# Values estimated by a neural network for real and hypothetical materials (not calculations)

We ran ML-r2SCAN+rVV10 with HSE06 band edges on single-layer HfSe₂ supported on In (101) (remark: this method failed a lab check) and found that its ΦBn is 0.18 eV.
When single-layer antimonene supported on Cu (100) is calculated with ML-r2SCAN+rVV10 with HSE06 band edges (remark: this method failed a lab check), the ΦBn is 0.74 eV.
We ran ML-r2SCAN+rVV10 with HSE06 band edges on single-layer PtSe₂ supported on TaSe₂ (remark: this method failed a lab check) and found that its ΦBn is 1.29 eV.
We ran ML-r2SCAN+rVV10 with HSE06 band edges on single-layer ZrSe₂ supported on Au (111) (remark: this method failed a lab check) and found that its ΦBn is 0.26 eV.
We ran ML-r2SCAN+rVV10 with HSE06 band edges on single-layer antimonene supported on TiSe₂ (remark: this method failed a lab check) and found that its ΦBn is 1.59 eV.
When single-layer WSi₂N₄ supported on W (110) is calculated with ML-r2SCAN+rVV10 with HSE06 band edges (remark: this method failed a lab check), the ΦBn is 1.09 eV.
When monolayer WSSe (S side down) on PdBi2 is calculated with ML-r2SCAN+rVV10 with HSE06 band edges (remark: this method failed a lab check), the ΦBn is 0.26 eV.
When monolayer MoSSe (S side down) on V(110) is calculated with ML-r2SCAN+rVV10 with HSE06 band edges (remark: this method failed a lab check), the ΦBn is 0.77 eV.
When single-layer h-BN supported on IrTe₂ is calculated with ML-r2SCAN+rVV10 with HSE06 band edges (remark: this method failed a lab check), the ΦBn is 3.79 eV.
We ran ML-r2SCAN+rVV10 with HSE06 band edges on single-layer TiS₃ supported on Ru (101̄1) (remark: this method failed a lab check) and found that its ΦBn is 0.03 eV.
When single-layer BiOI supported on VN (100) is calculated with ML-r2SCAN+rVV10 with HSE06 band edges (remark: this method failed a lab check), the ΦBn is -0.51 eV.
When single-layer phosphorene supported on ZrTe₂ is calculated with ML-r2SCAN+rVV10 with HSE06 band edges (remark: this method failed a lab check), the ΦBn is 1.08 eV.